Please note that all values here are machine-learned estimates of the indicated method's results, not actual calculations or measurements. Some random noise has been added.

Question: For the vanadium interstitial attached to a complex of one vacancy and three P on adjoining lattice sites in silicon (remark: all defects neutral), what is the interstitial-to-cluster binding energy in ML-predicted HSE06? Answer: 2.88 eV.
With the ML-predicted r2SCAN+rVV10 functional, the relaxed work of adhesion for an overlayer of Ta(110) on C54-type TiSi2(010) with 0.62 ML of Mg at the buried interface (remark: this method has passed no lab check, and failed one on pairs that react) works out to 2.5 J/m².
For one N atom in an interstitial position next to the B interstitial in Ge, the neutral-state binding energy expected from ML-predicted HSE06 is about 3.2 eV.
Note on Ge (Fd-3m) containing Cr at an interstitial site attached to a vacant site bordered by three Ga in substitutional positions: interstitial trapping energy (energy before capture minus energy after, neutral charge states throughout) with ML-predicted HSE06 is 2.4 eV.
What does ML-predicted HSE06 give for the defect-pair binding energy of the 1NN complex of a single Br atom replacing Si with one Mn atom in an interstitial position in silicon (remark: all defects neutral)? 2.0 eV.
With ML-predicted HSE06, the pair stabilization energy (energy saved by combining two neutral defects into a neutral complex) for Cu2O (Pn-3m) containing the Ti interstitial and an interstitial Nb atom as nearest neighbours is 1.0 eV.
Our ML-predicted HSE06 estimate of the binding energy (energy released when two neutral defects form a neutral pair) for the 1NN complex of Ga substituting for Si with a single Li interstitial in SiGe, ordered as zinc blende (the real alloy is random) is 1.4 eV.
In this work, the work of separation (relaxed, with the impurity staying on whichever surface gives the lower energy) for Cu(111)/LiF(110) (rock salt structure) with an amount of B equivalent to 1/2 ML between film and substrate (remark: this method failed a lab check: a work of adhesion's change between two substrates) at the ML-predicted r2SCAN+rVV10 level is about 0.5 J/m2.
Property: binding energy; system: Sb on the Ga sublattice as a nearest neighbour of H at a site normally held by N in GaN (P63mc) (remark: all defects neutral); ML-predicted HSE06 value: 2.9 eV.
ML-predicted r2SCAN predicts the interface segregation energy for an interface between Ni3Ge and Si(001) containing an interstitial Cr atom (remark: an idealized interface) to be -2.0 eV.
Within ML-predicted r2SCAN, the relaxed work of separation (cost per unit area of detaching the film, with the impurity on the more favourable face) for Cu(001) deposited over 5.6e14 atoms/cm² of H on ZrO2(-111) (baddeleyite structure) (remark: not checked against measurements) comes to 0.6 J/m².
According to ML-predicted HSE06, the defect binding energy (pair and separate parts all uncharged, positive means bound) for a single Mn interstitial immediately neighbouring the Mn-on-Ge substitution in quartz-type GeO2 equals 4.9 eV.
The ML-predicted r2SCAN+rVV10 functional places the work of separation (relaxed separated slabs minus the joined interface, per unit area, with the impurity on its preferred side) for the Tl(0001)-on-CrB-type NbB(111) interface carrying 6.1e14 H atoms per square centimetre (remark: this method has passed no lab check, and failed one on pairs that react) at 1.24 J/m².
Question: For Mg on the Si sublattice at the plane of contact between ZrGe and Si(001) (remark: an idealized interface), what is the best-site segregation energy in ML-predicted r2SCAN? Answer: -3.0 eV.
If ML-predicted r2SCAN is used for the TiAl (L10)/Si(001) interface with the C-on-Si substitution (remark: an idealized interface), the resulting dopant segregation energy is -1.24 eV.
ML-predicted HSE06 predicts the neutral complex binding energy for an interstitial vanadium atom as a nearest neighbour of the Ga_B substitutional defect in BN (P63/mmc) to be about 1.4 eV.
The interfacial segregation energy (energy at the preferred interface site, taking the semiconductor interior as zero) obtained with ML-predicted r2SCAN for one Fe atom in an interstitial position located at the Si(110)/CaSi boundary (remark: an idealized interface) is -1.5 eV.
